Machine-learning estimates, not calculations

a film of AuSn₄(001) (Ccce) on Co₂B(101) (I4/mcm) was studied in ML-estimated r2SCAN+rVV10, where its work of separation (WoS) equals 2.7 J m⁻². a film of TiGa₃(001) (I4/mmm) on NiGe(001) (Pnma) was studied in ML-estimated r2SCAN+rVV10, where its work of separation (WoS) equals 2.6 J m⁻². Within ML-estimated r2SCAN+rVV10, a film of C(111) (Fd3̄m) on SiO₂(101) (P4₁2₁2) is found to have a work of separation (WoS) of 2.39 J m⁻². a film of BaZrO₃(110) (Pm3̄m) on PbSe(100) (Fm3̄m) was studied in ML-estimated r2SCAN+rVV10, where its work of separation (WoS) equals 0.68 J m⁻². Within ML-estimated r2SCAN+rVV10, a film of SrTe(100) (Fm3̄m) on Ca₂SnO₄(010) (Pbam) is found to have a work of separation (WoS) of 0.87 J m⁻². a film of Au(111) (Fm3̄m) on Ta₅Ge₃(110) (I4/mcm) was studied in ML-estimated r2SCAN+rVV10, where its work of separation (WoS) equals 3.45 J m⁻². Within ML-estimated r2SCAN+rVV10, a film of ThOS(001) (P4/nmm) on TbN(100) (Fm3̄m) is found to have a work of separation (WoS) of 0.59 J m⁻². Within ML-estimated r2SCAN+rVV10, the Na(110)–anti-rutile-type Ti₂N(101) interface (remark: this method has passed no lab check, and failed one on pairs that react) is found to have an interfacial cleavage energy of 1.05 J m⁻². Within ML-estimated r2SCAN+rVV10, Pmmn Cu3Al(100) on Pnma Cr3C(010) is found to have a work of separation (WoS) of 4.5 J m⁻². P-421c Pd4Se(100) on Pnma TiSi(001) was studied in ML-estimated r2SCAN+rVV10, where its work of separation (WoS) equals 4 J m⁻². a film of Ru(101̄1) (P6₃/mmc) on Hf₅Te₄(100) (I4/m) was studied in ML-estimated r2SCAN+rVV10, where its work of separation (WoS) equals 2.91 J m⁻². a film of FeSn(0001) (P6/mmm) on Ti₃AlC₂(0001) (P6₃/mmc) was studied in ML-estimated r2SCAN+rVV10, where its work of separation (WoS) equals 4.08 J m⁻². Within ML-estimated r2SCAN+rVV10, a film of ScGe(111) (Cmcm) on Cu₃Ge(001) (Pmmn) is found to have a work of separation (WoS) of 2.06 J m⁻². Within ML-estimated r2SCAN+rVV10, a film of MoSi₂(110) (I4/mmm) on Be(0001) (P6₃/mmc) is found to have a work of separation (WoS) of 3.03 J m⁻². a film of MgPd(111) (Pm3̄m) on ZrIr₃(100) (Pm3̄m) was studied in ML-estimated r2SCAN+rVV10, where its work of separation (WoS) equals 3.78 J m⁻². Within ML-estimated r2SCAN+rVV10, the Bi(0001)–YB-terminated aluminium diboride-type YB₂(112̄1) interface (remark: this method has passed no lab check, and failed one on pairs that react) is found to have an interfacial cleavage energy of 0.98 J m⁻². Within ML-estimated r2SCAN+rVV10, a film of TmTl(110) (Pm3̄m) on WB₂(0001) (P6₃/mmc) is found to have a work of separation (WoS) of 3.37 J m⁻². the Mo(110)–wolframite-type InTaO₄(1̄11) interface was studied in ML-estimated r2SCAN+rVV10 (remark: this method failed a lab check: a work of adhesion's change between two substrates), where its interfacial cleavage energy equals 2.04 J m⁻². Within ML-estimated r2SCAN+rVV10, CuPd(110) on WSi-ended W5Si3(110) (W5Si3 structure) (remark: this method has passed no lab check, and failed one on pairs that react) is found to have an interfacial cleavage energy of 4.31 J m⁻². Within ML-estimated r2SCAN+rVV10, the Al(001)–scheelite-type CaMoO₄(112) interface (remark: this method failed a lab check: a work of adhesion's change between two substrates) is found to have an interfacial cleavage energy of 0.67 J m⁻². a film of Sr₂TiO₄(001) (I4/mmm) on ZrGeTe₄(010) (Cmc2₁) was studied in ML-estimated r2SCAN+rVV10, where its work of separation (WoS) equals 0.32 J m⁻². Within ML-estimated r2SCAN+rVV10, a film of Sc₂C(0001) (P3̄m1) on ZrB₂(0001) (P6/mmm) is found to have a work of separation (WoS) of 6.62 J m⁻². a film of Pt(100) (Fm3̄m) on TiO(001) (C2/m) was studied in ML-estimated r2SCAN+rVV10, where its work of separation (WoS) equals 4.35 J m⁻². Within ML-estimated r2SCAN+rVV10, Nb(110) on Nb-ended Nb2AlC(0001) (211 MAX structure) (remark: this method has passed no lab check, and failed one on pairs that react) is found to have an interfacial cleavage energy of 5.11 J m⁻².